{"formula": "MoF4", "sg": "C2/c", "xc": "ML-r2SCAN+U", "electron density-of-states effective mass [mₑ]": 13.8}
{"formula": "GaSbSe5Sr2", "sg": "No. 36", "xc": "ML-r2SCAN+rVV10", "electron density-of-states effective mass [mₑ]": 0.36}
{"formula": "C2H6OSe", "sg": "P-1", "xc": "ML-r2SCAN+rVV10", "electron density-of-states effective mass [mₑ]": 2.25}
{"formula": "Se3SrTh", "sg": "No. 62", "xc": "ML-r2SCAN+rVV10", "electron density-of-states effective mass [mₑ]": 0.74}
{"formula": "F3GaH9OPTe3", "sg": "No. 9", "xc": "ML-r2SCAN+rVV10", "electron density-of-states effective mass [mₑ]": 1.51}
{"formula": "KNaSe", "sg": "No. 129", "xc": "ML-r2SCAN+rVV10", "electron density-of-states effective mass [mₑ]": 0.261}
{"formula": "C4H9FNO3P", "sg": "P212121", "xc": "ML-r2SCAN+rVV10", "electron density-of-states effective mass [mₑ]": 1.98}
{"formula": "FIn2LaO4", "sg": "No. 63", "xc": "ML-DFT-r2SCAN", "electron density-of-states effective mass [mₑ]": 0.36}
{"formula": "CaCdCl5K", "sg": "No. 15", "xc": "ML-r2SCAN+rVV10", "electron density-of-states effective mass [mₑ]": 0.53}
{"formula": "F6LiP", "sg": "No. 166", "xc": "ML-DFT-r2SCAN", "electron density-of-states effective mass [mₑ]": 0.70}
{"formula": "CeF5Li", "sg": "No. 88", "xc": "ML-DFT-r2SCAN", "electron density-of-states effective mass [mₑ]": 44}
{"formula": "AuNaS2", "sg": "No. 164", "xc": "ML-DFT-r2SCAN", "electron density-of-states effective mass [mₑ]": 1.42}
{"formula": "CN4Ti2", "sg": "No. 12", "xc": "ML-r2SCAN+rVV10", "electron density-of-states effective mass [mₑ]": 2.34}
{"formula": "Th2Ta2O9", "sg": "C2221", "xc": "ML-DFT-r2SCAN", "electron density-of-states effective mass [mₑ]": 3.3}
{"formula": "K2PdPt2Se4", "sg": "No. 69", "xc": "ML-r2SCAN+rVV10", "electron density-of-states effective mass [mₑ]": 1.14}
{"formula": "CaCuF6Na2", "sg": "No. 14", "xc": "ML-DFT-r2SCAN", "electron density-of-states effective mass [mₑ]": 20.7}
{"formula": "Zr2O3Cl3", "sg": "R-3", "xc": "ML-r2SCAN+rVV10", "electron density-of-states effective mass [mₑ]": 6.5}
{"formula": "Sr3Ti2O8", "sg": "R-3m", "xc": "ML-r2SCAN+U", "electron density-of-states effective mass [mₑ]": 3.4}
{"formula": "I6OsRb2", "sg": "No. 36", "xc": "ML-r2SCAN+U+rVV10", "electron density-of-states effective mass [mₑ]": 5.4}
{"formula": "HfO4Ti", "sg": "No. 11", "xc": "ML-DFT-r2SCAN", "electron density-of-states effective mass [mₑ]": 6.0}
{"formula": "As2O13Pb8", "sg": "No. 12", "xc": "ML-r2SCAN+rVV10", "electron density-of-states effective mass [mₑ]": 0.68}
{"formula": "Y3MnAlS7", "sg": "P63", "xc": "ML-DFT-r2SCAN", "electron density-of-states effective mass [mₑ]": 4.3}
{"formula": "Zr2GeO6", "sg": "P321", "xc": "ML-DFT-r2SCAN", "electron density-of-states effective mass [mₑ]": 2.08}
{"formula": "K5O12Rb5Re2", "sg": "No. 12", "xc": "ML-DFT-r2SCAN", "electron density-of-states effective mass [mₑ]": 2.67}